- MnHf14ZrO32 [P1]: ML-r2SCAN vibrational energy at 0 K 68.4 meV atom⁻¹
- Ca2Sn17PPt2 [Imm2]: ML-r2SCAN vibrational energy at 0 K 19.7 meV atom⁻¹